KCl (100) [Fm-3m]/YOF (0001) [R-3m] junction; ML-r²SCAN+rVV10 with HSE06 band edges; E_v(KCl) - E_v(YOF) -0.17 eV